Predictions of a model fitted to DFT (not simulated directly).

Compound; Space group; System; Functional; Remark; Result
As1 Bi1 O6 Pt1; P-31c; -; ML-hybrid DFT (HSE06); -; high-frequency dielectric constant 5.50
Ag3 Ni8 Pt1; R-3m; Vac_Pt⁰ center, under platinum-rich conditions; ML-DFT (r2SCAN); -; formation energy E_f 2.01 eV
amorphous Zr64Al24Si12; -; -; ML-DFT (r2SCAN); a learned potential made the glass; energy of formation from the elements -0.35 eV/atom
Se4 Sn1 Te8 Zn11; P1; -; ML-r²SCAN+rVV10; -; shear modulus 22.5 GPa
non-crystalline (Ta2O5)0.43(MgO)0.438(Al2O3)0.133; -; -; ML-DFT (r2SCAN); a learned potential made the glass; low-frequency dielectric constant 14.7
Tl2Pb2Se3; C2/m; -; ML-r²SCAN+rVV10; -; bulk modulus B_0 28.3 GPa
Ag2Cr3Hf4Ge3O24; R32; -; ML-DFT (r2SCAN); without LO-TO splitting; highest Γ-point phonon frequency 1000 1/cm
Mg2 Sr2 Ti15(10-14) surface; R-3m; -; ML-DFT (r2SCAN); -; workfunction 3.06 eV
Cu2 Ge1 Mg1 S2 Te2; Pmn2_1; -; ML-DFT (r2SCAN); -; static dielectric constant κ 11.1
Al1 Sb1; Pmma; -; ML-r²SCAN+rVV10; -; mean linear CTE at room temperature 4.8 10⁻⁶/K
Cd1 K2 Se4 Si1; Pca2_1; -; ML-r²SCAN+rVV10; -; hole eff. mass 1.59 m0
In0.0625Al0.9375As0.4375P0.5625/ZnS0.3125Se0.625Te0.0625 heterojunction on GaAs(110); -; -; ML-HSE06 + spin-orbit coupling; this method failed a lab check; VBO (first layer relative to the second layer) 0.31 eV
ordered Ge0.5Sn0.5SbO3; P-1; -; ML-r²SCAN+rVV10; -; heat of formation -1.52 eV/atom
O17 Sr5 Ta5; P4_2/mnm; -; ML-DFT (r2SCAN); -; predicted band gap 0.00 eV
Be1 Mg2 Mn1(110) surface; P4/mmm; -; ML-DFT (r2SCAN); -; surface energy σ 1.05 J m-2
Si2 Te3(10-1) surface; P2_1/m; -; ML-r²SCAN+rVV10; -; workfunction 4.73 eV
Ag2 Au1 Sr3; Cmmm; Au and Ag on each other's sites, charge: 0; ML-DFT (r2SCAN); -; total energy change on exchanging the positions of two nearby atoms -0.04 eV
non-crystalline Si0.7Al0.3O0.925N0.617; -; -; ML-hybrid DFT (HSE06); a learned potential made the glass; predicted band gap including tail states 4.56 eV
Ba1 O6 Pb1 Pt1 Sn1(20-1) surface; C2/c; -; ML-DFT (r2SCAN); -; surface energy σ 0.74 J m-2
La2SiO4; Pm; (100) surface; ML-DFT (r2SCAN); -; E_vac − E_VBM 3.44 eV
CaCu2F12; P-4m2; -; ML-r²SCAN+rVV10; -; hole eff. mass 4.5 m0
Ba1 Mg2 Sn2; P4/nmm; -; ML-PBEsol + spin-orbit coupling; -; room-temperature resistivity 30.9 micro-ohm cm
Ba1 O8 Rh1 S2; P-1; -; ML-DFT (r2SCAN); -; hole eff. mass 9.7 m0
Ge1 Mg6 S6 Te2; Fm-3m; -; ML-hybrid DFT (HSE06); -; predicted band gap 0.62 eV
Si covered by BO1.29N0.14; -; -; ML-r²SCAN with hybrid band edges; "a learned potential made the glass; this method failed a lab check"; conduction band offset (insulator relative to the semiconductor) 3.58 eV
YIn; Pm-3m; (110) surface; ML-r²SCAN+rVV10; -; surface energy σ 1.07 J m-2
Ti6In10Cu3Sn4; Cmmm; -; ML-DFT (PBEsol); -; bulk modulus B_0 95 GPa
C; P63/mmc; dilute Ga solute; ML-r²SCAN+rVV10; -; enthalpy of solution from the pure element 6.91 eV
Al1 Au4 Sc2 Zn5; Cm; -; ML-DFT (r2SCAN); -; predicted band gap 0.00 eV
Ag1 K1 Nb2 O10 Rb2 S1; C2/m; -; ML-DFT (r2SCAN); -; electron effective mass m* 1.73 m0
ScNbAg2W2O11; C2/m; (11-1) surface, from the bulk band edges; ML-DFT (r2SCAN); -; E_vac − E_VBM 6.84 eV
1L-ZrNCl/Ag (111); -; -; ML-r²SCAN+rVV10; -; W_ad (unrelaxed) 0.42 J m-2